Estimates for ideal, clean interfaces

[ML-estimated r2SCAN+rVV10] Nb(110) on PbWO4(101) (scheelite structure) (remark: this method failed a lab check: a work of adhesion's change between two substrates): work of separation W_sep = 1.14 J m-2
[ML-estimated r2SCAN+rVV10] PdCoO₂(0001) grown on YZn(111): work of separation W_sep = 4.95 J m-2
[ML-estimated r2SCAN+rVV10] CdCl₂(0001) grown on NaTmS₂(0001): work of separation W_sep = 0.3 J m-2
[ML-estimated r2SCAN+rVV10] Sb(011̄5) grown on AgGaTe₂(110) (remark: this method failed a lab check: work of separation): work of separation W_sep = 0.4 J m-2
[ML-estimated r2SCAN+rVV10] TiAl₃(001) grown on GaAs(100) (remark: this method failed a lab check: work of separation): work of separation W_sep = 2.58 J m-2
[ML-estimated r2SCAN+rVV10] Ta(110)/litharge-type PbO(001) interface (remark: this method failed a lab check: a work of adhesion's change between two substrates): work of separation W_sep = 0.81 J m-2
[ML-estimated r2SCAN+rVV10] Sr(111)/δ-MoN-type MoN(0001) interface (remark: this method has passed no lab check, and failed one on pairs that react): work of separation W_sep = 2.76 J m-2
[ML-estimated r2SCAN+rVV10] TaAs(001) grown on BiF₃(010) (remark: this method failed a lab check: work of separation): work of separation W_sep = 2.47 J m-2
[ML-estimated r2SCAN+rVV10] Ni₃S₂(101̄1) grown on ZrPtGe(100): work of separation W_sep = 3.51 J m-2
[ML-estimated r2SCAN+rVV10] TiSi₂(010) (Cmcm) grown on InSe(0001) (P6̄m2) (remark: this method failed a lab check: work of separation): work of separation W_sep = 1.05 J m-2
[ML-estimated r2SCAN+rVV10] Zr₅Te₆(101̄0) grown on LaOS(110) (remark: this method failed a lab check: work of separation): work of separation W_sep = 1.12 J m-2
[ML-estimated r2SCAN+rVV10] La(001)/rock salt-type HfC(001) interface (remark: this method has passed no lab check, and failed one on pairs that react): work of separation W_sep = 1.92 J m-2
[ML-estimated r2SCAN+rVV10] NbIr₃(110) grown on MoO₃(100) (remark: this method failed a lab check: work of separation): work of separation W_sep = 2.16 J m-2
[ML-estimated r2SCAN+rVV10] LaMg(110) grown on ZrOS(110) (remark: this method failed a lab check: work of separation): work of separation W_sep = 1.97 J m-2
[ML-estimated r2SCAN+rVV10] BaF₂(111) grown on Li₂CeP₂(0001): work of separation W_sep = 0.91 J m-2
[ML-estimated r2SCAN+rVV10] W₂C(010) grown on WSi₂(110): work of separation W_sep = 4.79 J m-2
[ML-estimated r2SCAN+rVV10] hexagonal Co(101̄0) grown on TaNi₃(001): work of separation W_sep = 4.99 J m-2
[ML-estimated r2SCAN+rVV10] Im-3m K(110) on F-43m ZnS(100) (remark: this method failed a lab check: work of separation): work of separation W_sep = 0.88 J m-2
[ML-estimated r2SCAN+rVV10] P63/mmc Zr(0001) on P6/mmm VB2(10-11): work of separation W_sep = 4.62 J m-2
[ML-estimated r2SCAN+rVV10] ScSe(100) grown on NiMnSb(100): work of separation W_sep = 1.85 J m-2
[ML-estimated r2SCAN+rVV10] I4/mcm TiSb2(112) on P-62m Pd2Ge(11-21): work of separation W_sep = 2.01 J m-2
[ML-estimated r2SCAN+rVV10] MnPd(001) grown on ZnCr₂O₄(100) (remark: this method failed a lab check: work of separation): work of separation W_sep = 2.77 J m-2
[ML-estimated r2SCAN+rVV10] TiC(100) grown on NaHF₂(112̄0) (remark: this method failed a lab check: work of separation): work of separation W_sep = 0.68 J m-2
[ML-estimated r2SCAN+rVV10] Ge₂ON₂(110) grown on HfSe₃(001): work of separation W_sep = 0.37 J m-2
[ML-estimated r2SCAN+rVV10] NiSi₃P₄(100) grown on CaZnF₄(001): work of separation W_sep = 0.43 J m-2
[ML-estimated r2SCAN+rVV10] KSmS₂(0001) grown on WS₂(0001): work of separation W_sep = 0.24 J m-2
[ML-estimated r2SCAN+rVV10] Mo(110)/HfO₂(110) (polar orthorhombic hafnia type) interface (remark: this method failed a lab check: a work of adhesion's change between two substrates): work of separation W_sep = 1.97 J m-2
[ML-estimated r2SCAN+rVV10] Mo(110) grown on TaB₂(0001): work of separation W_sep = 5.62 J m-2
[ML-estimated r2SCAN+rVV10] rhombohedral GeTe(112̄0) grown on ZnGeP₂(110): work of separation W_sep = 0.7 J m-2
[ML-estimated r2SCAN+rVV10] Pnma PtSi(101) on Cc Cu2SiSe3(010) (remark: this method failed a lab check: work of separation): work of separation W_sep = 1.37 J m-2
[ML-estimated r2SCAN+rVV10] Rh₂P(111) grown on YSi(111): work of separation W_sep = 2.86 J m-2
[ML-estimated r2SCAN+rVV10] Tm(0001) grown on CaTi₂O₄(010): work of separation W_sep = 3.17 J m-2